Estimates, from a fitted model

Ca<sub>2</sub>TmAlB<sub>2</sub> displays an ML-estimated elastic stiffness constant C11 of 160 GPa.